ML-DFT-r2SCAN predicts that Y3Ge2Se (Immm) has a resistivity times mean free path along best axis of 17.7 ×10⁻¹⁶ Ω m².